Estimates for ideal, clean interfaces

Q: What does estimated r2SCAN+rVV10 give for a film of cubic BaZrO3(110) on monoclinic SrBi2O4(100)?
A: The work of separation W_sep is 0.72 J/m^2.

Task: estimate the estimated r2SCAN+rVV10 result for P4/mmm TiAl(110) on Pm-3m SrHg(111).
Answer: work of separation W_sep 1.68 J/m^2

Q: What does estimated r2SCAN+rVV10 give for a film of TiSi2(010) [Fddd] on spinel ZnCr2O4(100) (remark: this method failed a lab check: work of separation)?
A: The work of separation W_sep is 2.26 J/m^2.

Task: estimate the estimated r2SCAN+rVV10 result for a film of pyrochlore Gd2Sn2O7(110) on rhombohedral LaSb5O12(10-14).
Answer: work of separation W_sep 1.3 J/m^2

Task: estimate the estimated r2SCAN+rVV10 result for a film of cubic Mo3Ga(110) on tetragonal InBi(001).
Answer: work of separation W_sep 2.89 J/m^2

Task: estimate the estimated r2SCAN+rVV10 result for the CuPd(110)/V2O5(001) (shcherbinaite structure) interface (remark: this method failed a lab check: a work of adhesion's change between two substrates).
Answer: work of separation W_sep 0.89 J/m^2

Task: estimate the estimated r2SCAN+rVV10 result for a film of orthorhombic ZrSi(001) on FeB-type ZrGe(001).
Answer: work of separation W_sep 2.22 J/m^2

Q: What does estimated r2SCAN+rVV10 give for a film of rhombohedral NaTlO2(10-14) on cubic SiC2N4(100)?
A: The work of separation W_sep is 0.46 J/m^2.

Task: estimate the estimated r2SCAN+rVV10 result for a film of cubic YZn(110) on WC-type ZrTe(10-11).
Answer: work of separation W_sep 2.05 J/m^2

Task: estimate the estimated r2SCAN+rVV10 result for a film of cubic ScB12(110) on monoclinic Y2MoO6(010) (remark: this method failed a lab check: work of separation).
Answer: work of separation W_sep 2.44 J/m^2

Task: estimate the estimated r2SCAN+rVV10 result for a film of orthorhombic HfSi2(010) on rhombohedral LiPb(10-11).
Answer: work of separation W_sep 2.32 J/m^2

Q: What does estimated r2SCAN+rVV10 give for Fdd2 Y3Ge5(001) on Pm-3m Mg3NF3(100) (remark: this method failed a lab check: work of separation)?
A: The work of separation W_sep is 1.13 J/m^2.

Q: What does estimated r2SCAN+rVV10 give for P-3m1 Co2AlSi2(01-11) on P63/mmc MnAs(10-10)?
A: The work of separation W_sep is 2.03 J/m^2.

Q: What does estimated r2SCAN+rVV10 give for Im-3m Ta(110) on Fm-3m Ir2P(110)?
A: The work of separation W_sep is 5.25 J/m^2.

Task: estimate the estimated r2SCAN+rVV10 result for the Pt(001)/ZrN(001) (rock salt structure) interface (remark: this method has passed no lab check, and failed one on pairs that react).
Answer: work of separation W_sep 3.96 J/m^2

Task: estimate the estimated r2SCAN+rVV10 result for Pna21 MgGeN2(100) on C2/m In2Ge2O7(110).
Answer: work of separation W_sep 1.95 J/m^2

Q: What does estimated r2SCAN+rVV10 give for P63/mmc Ti2AlN(10-10) on P4/mcc NbTe4(110)?
A: The work of separation W_sep is 1.08 J/m^2.

Q: What does estimated r2SCAN+rVV10 give for the K(110)/VN(110) (rock salt structure) interface (remark: this method has passed no lab check, and failed one on pairs that react)?
A: The work of separation W_sep is 1.12 J/m^2.

Q: What does estimated r2SCAN+rVV10 give for F-43m BeTe(110) on R3m InSe(0001)?
A: The work of separation W_sep is 0.18 J/m^2.

Q: What does estimated r2SCAN+rVV10 give for a film of rhombohedral ZnTiO3(0001) on fluorite-type RaF2(111)?
A: The work of separation W_sep is 1.51 J/m^2.

Task: estimate the estimated r2SCAN+rVV10 result for a film of rutile RuO2(100) on cubic CdSe(100) (remark: this method failed a lab check: work of separation).
Answer: work of separation W_sep 0.52 J/m^2

Q: What does estimated r2SCAN+rVV10 give for a film of L21 Co2FeAl(110) on cubic LaRu2(110)?
A: The work of separation W_sep is 3.64 J/m^2.

Task: estimate the estimated r2SCAN+rVV10 result for a film of C15 ZrW2(110) on orthorhombic BiVO4(010) (remark: this method failed a lab check: work of separation).
Answer: work of separation W_sep 2.58 J/m^2

Q: What does estimated r2SCAN+rVV10 give for a film of α-Pt2Si(100) on rhombohedral CaCN2(11-20) (remark: this method failed a lab check: work of separation)?
A: The work of separation W_sep is 0.87 J/m^2.

Q: What does estimated r2SCAN+rVV10 give for the Pd(111)/WO3(−101) (monoclinic tungsten trioxide structure) interface (remark: this method failed a lab check: a work of adhesion's change between two substrates)?
A: The work of separation W_sep is 0.58 J/m^2.

Q: What does estimated r2SCAN+rVV10 give for the In(101)/TiSi(110) (FeB structure) interface (remark: this method has passed no lab check, and failed one on pairs that react)?
A: The work of separation W_sep is 1.5 J/m^2.

Q: What does estimated r2SCAN+rVV10 give for a film of L12 CuAu3(100) on orthorhombic SrSnO3(010) (remark: this method failed a lab check: work of separation)?
A: The work of separation W_sep is 1.55 J/m^2.

Q: What does estimated r2SCAN+rVV10 give for C2/m CuAl(10-1) on R-3m PdCoO2(0001)?
A: The work of separation W_sep is 4.76 J/m^2.

Task: estimate the estimated r2SCAN+rVV10 result for a film of rhombohedral Y2C(0001) on cubic TmMg(100).
Answer: work of separation W_sep 1.99 J/m^2

Q: What does estimated r2SCAN+rVV10 give for the Ga(010)/TiSi2(001) (C54 structure) interface (remark: this method has passed no lab check, and failed one on pairs that react)?
A: The work of separation W_sep is 2.12 J/m^2.

Task: estimate the estimated r2SCAN+rVV10 result for a film of tetragonal Cr5B3(001) on trigonal CaMg2As2(0001) (remark: this method failed a lab check: work of separation).
Answer: work of separation W_sep 2.13 J/m^2

Task: estimate the estimated r2SCAN+rVV10 result for a film of cubic Rb2S(111) on cubic Si(100).
Answer: work of separation W_sep 0.63 J/m^2